Values estimated by a neural network for possibly hypothetical materials (not calculations).

Formula; Functional; Estimated second layer's gap [eV]
interface of GaAs1−xPx (x = 0.625) with In0.3125Al0.1875Ga0.5As, coherently strained to (001)-oriented GaP0.5Sb0.5; ML-HSE06 with spin–orbit coupling; 1.14
interface of InAs with AlAs1−xSbx (x = 0.9375), coherently strained to (001)-oriented GaSb; ML-HSE06 with spin–orbit coupling; 1.50
interface of GaAs0.4375P0.375Sb0.1875 with Ge, coherently strained to (110)-oriented Si0.75Ge0.25; ML-HSE06 with spin–orbit coupling; 0.476
interface of InxAl1−xN (x = 0.125) with In0.0625Al0.5Ga0.4375N, coherently strained to (0001)-oriented GaN; ML-HSE06 with spin–orbit coupling; 3.93
interface of GaAs1−xPx (x = 0.625) with ZnSe, coherently strained to (001)-oriented In0.375Ga0.625As; ML-HSE06 with spin–orbit coupling; 2.00
interface of ZnO with InxAl1−xN (x = 0.1875), coherently strained to (0001)-oriented In0.125Al0.875N; ML-HSE06 with spin–orbit coupling; 3.51
interface of InxGa1−xSb (x = 0.125) with InxAl1−xAs (x = 0.8125), coherently strained to (001)-oriented Al0.6875Ga0.3125Sb; ML-HSE06 with spin–orbit coupling; 0.455
interface of ZnS1−xTex (x = 0.875) with InAs1−xPx (x = 0.625), coherently strained to (110)-oriented GaAs; ML-HSE06 with spin–orbit coupling; 0.96